Machine-learning estimates, not calculations

Compound, Space group, System, Functional, Remark, Result
hafnon (hafnium(IV) silicate), -, (La_Si–V_Si) defect complex, estimated HSE06, shallow levels aren't counted, (-/0) acceptor level above the valence band 1.92 eV
2H-MoS2, P63/mmc, Ba on Mo's site next to In on Mo's site, ML-predicted HSE06, shallow levels aren't counted, (-/0) acceptor level above the valence band 0.22 eV
3C-carborundum, -, (P_Si–Nᵢ) defect complex, ML-predicted HSE06, shallow levels aren't counted, (0/+) donor level above the valence band 1.21 eV
α-Al2O3, R-3c, Nb on Al's site next to interstitial Fe, surrogate HSE06, shallow levels aren't counted, (2-/-) double acceptor level above the valence band 7.63 eV
GaP (gallium monophosphide), -, (K_Ga–Crᵢ) defect complex, ML-HSE06, shallow levels aren't counted, (2-/-) double acceptor level above the valence band 2.18 eV
hexagonal germanium(IV) oxide, -, (Mg_Ge–P_Ge) defect complex, surrogate HSE06, shallow levels aren't counted, (+/2+) double donor level above the valence band 0.33 eV
2H-tungsten(IV) sulfide, -, (Cd_W–Naᵢ) defect complex, ML-predicted HSE06, shallow levels aren't counted, (2-/-) double acceptor level above the valence band 0.83 eV
β-trisilicon tetranitride, -, (B_Si–Mnᵢ) defect complex, estimated HSE06, shallow levels aren't counted, (-/0) acceptor level above the valence band 4.05 eV
monoclinic zirconium(IV) oxide, -, (P_O–Ti_Zr) defect complex, ML-predicted HSE06, shallow levels aren't counted, (3+/5+) transition level above the valence band 2.11 eV
GaN (gallium mononitride), -, (Si_Ga–W_Ga) defect complex, ML-estimated HSE06, shallow levels aren't counted, (2+/3+) triple donor level above the valence band 1.42 eV
ceria (ceric oxide), -, (As_O–Sr_Ce) defect complex, surrogate HSE06, shallow levels aren't counted, (-/+) transition level above the valence band 2.12 eV
GaAs (gallium monoarsenide), -, (Al_Ga–Fe_Ga) defect complex, ML-estimated HSE06, shallow levels aren't counted, (-/0) acceptor level above the valence band 0.5 eV
HfZrO₄ (hafnium zirconate), Pc, "(Ag_Hf–Kᵢ) defect complex, ordered alloy", estimated HSE06, shallow levels aren't counted, (2-/-) double acceptor level above the valence band 1.54 eV
h-boron nitride, P6₃/mmc, (Mn_B–Mo_B) defect complex, surrogate HSE06, shallow levels aren't counted, (+/2+) double donor level above the valence band 1.12 eV
alpha-quartz SiO2, P3221, P on O's site next to interstitial Cu, surrogate HSE06, shallow levels aren't counted, (0/+) donor level above the valence band 3.2 eV
tetragonal strontium titanium trioxide, -, (As_O–V_O) defect complex, ML-predicted HSE06, shallow levels aren't counted, (+/3+) transition level above the valence band 1.97 eV
HfO₂ (hafnium(IV) oxide), Pca2₁, (F_O–Te_O) defect complex, ML-predicted HSE06, shallow levels aren't counted, (+/3+) transition level above the valence band 1.77 eV
diamond (carbon), -, interstitial Na atom adjacent to an interstitial vanadium atom, ML-HSE06, shallow levels aren't counted, (+/2+) double donor level above the valence band 2.28 eV
anatase (titanium(IV) oxide), -, (Re_Ti–V_Ti) defect complex, ML-estimated HSE06, shallow levels aren't counted, (3-/2-) triple acceptor level above the valence band 3.6 eV
2H-tungsten(IV) selenide, P6₃/mmc, (As_Se–V_W) defect complex, ML-predicted HSE06, shallow levels aren't counted, (-/0) acceptor level above the valence band 0.39 eV
β-Ga2O3, C2/m, C on O's site next to Y on Ga's site, surrogate HSE06, shallow levels aren't counted, (2+/3+) triple donor level above the valence band 2.27 eV
romarchite (tin(II) oxide), -, (C_O–Si_Sn) defect complex, ML-HSE06, shallow levels aren't counted, (0/4+) transition level above the valence band 0.32 eV
c-diindium trioxide, -, (K_In–Zr_In) defect complex, estimated HSE06, shallow levels aren't counted, (0/+) donor level above the valence band 0.59 eV
InGaZnO₄ (indium gallium zinc oxide), P2/m, "(Re_Ga–S_O) defect complex, ordered alloy", estimated HSE06, shallow levels aren't counted, (4+/6+) transition level above the valence band 0.3 eV